Learned estimates of DFT results.

ZrMnLaSrO₆ (#8)
functional: ML-r2SCAN+U shifted to the HSE06 gap
absorption coefficient at 589 nm from direct transitions: 0 per μm

BeAg₂GeS₄ (#31)
functional: ML-r2SCAN shifted to the HSE06 gap
absorption coefficient at 589 nm from direct transitions: 0 per μm